Estimated by a model fitted to DFT

compound	space group	system	method	remark	result
4H-SiC	-	nearest-neighbor Mg_Si–Sb_C pair	ML-predicted HSE06	-	binding energy (positive if they attract) (Mg_Si(-2) + Sb_C(+1) → Mg_Si–Sb_C(-1)) 1.28 eV
AlN	-	nearest-neighbor Ge_Al–N_Al pair	ML-HSE06	shallow levels aren't counted	transition level above valence band (0/-1) 3.2 eV
sapphire (Al2O3)	-	nearest-neighbor Ca_Al–Fe_Al pair	surrogate HSE06	-	binding energy (positive if they attract) (Fermi level at the valence band's top) -0.35 eV
rutile GeO2	P4_2/mnm	nearest-neighbor Lu_Ge–Si_O pair	surrogate HSE06	shallow levels aren't counted	transition level above valence band (+1/0) 2.56 eV
Si	-	nearest-neighbor Cu_i–Cu_i pair	ML-predicted HSE06	-	binding energy (positive if they attract) (Fermi level at mid-gap) -0.19 eV
monoclinic HfO2	P2_1/c	nearest-neighbor Nb_Hf–Cr_i pair	estimated HSE06	shallow levels aren't counted	transition level above valence band (+5/+4) 1.01 eV